formula & symmetry & system & functional & remark & result \\
\hline
cubic Sc6Au16Ge7 & Fm-3m & - & ML-r²SCAN, quasi-harmonic to first order & - & mean linear thermal expansion coefficient at 300 K from r2SCAN 16 ppm/K \\
monoclinic AgPd3S4 & P2/m & - & ML-r²SCAN & - & electrical resistivity at 300 K 72 μΩ·cm \\
orthorhombic YZrO2N & Pna21 & - & ML-r²SCAN & - & ΔH_f -3.1 eV/atom \\
monoclinic Ca7MgZn8O16 & Cm & zinc vacancy diffusion, ion charge: 2, path: the easiest & ML-HSE06 on a learned potential's paths & - & barrier height for migration 1.2 eV \\
Cmcm LaRh(010) on I4/mmm Sr2TiO4(001) & - & - & ML-r²SCAN+rVV10 with HSE06 band edges & this method failed a lab check & electron Schottky barrier 0.0 eV \\
RaZrO3 & Pnnm & - & ML-r²SCAN+rVV10 & - & estimated band gap 3.7 eV \\
amorphous Al2O3–B2O3–Na2O–SrO (46.2 mol% Al2O3, 37.5 mol% B2O3, 8.7 mol% Na2O, 7.7 mol% SrO) & - & - & ML-r²SCAN+rVV10 & a learned potential made the glass & ΔE_form -2.9 eV/atom \\
TaSiSb & P4/nmm & neutral Si vacancy, Si-rich & ML-r²SCAN & - & energy of formation 2.1 eV \\
amorphous Si81Pb19 & - & - & ML-r²SCAN+rVV10 & a learned potential made the glass & mass per unit volume 4.7 g/cc \\
cubic Cs2Ga2(O2)(PO4)2 & Fm-3m & native oxygen interstitial (O_i), under the most favorable growth conditions for the defect & ML-r²SCAN with HSE06 band edges & further charges may be stable & defect formation enthalpy with the Fermi energy at midgap 2.5 eV \\
triclinic AgGaSnO2 & P-1 & (001) surface & ML-r²SCAN & - & vacuum work function 4.1 eV \\
Si0.875Sn0.125/Al0.1875Ga0.8125As on Ge(110) & - & - & ML-HSE06 + SOC & this method failed a lab check & E_c(second layer) - E_c(first layer) 0.4 eV \\
1T-TaSe2–ML tin disulfide interface & - & - & ML-r²SCAN+rVV10 & - & unrelaxed work of separation W_sep 0.2 J m-2 \\
Y3MnAlS7 & P3m1 & (01-11) surface, from the bulk band edges & ML-r²SCAN+rVV10 & - & E_vac − E_VBM 5.5 eV \\
orthorhombic calcium scandate & Pnma & vacancy on the oxygen sublattice (V_O), under the most favorable growth conditions for the defect & ML-r²SCAN with HSE06 band edges & further charges may be stable & defect formation enthalpy with the Fermi energy at midgap -1.2 eV \\
tetragonal CsRbBeCdI6 & I-4m2 & - & ML-r²SCAN+rVV10 & - & ΔH_f -1.1 eV/atom \\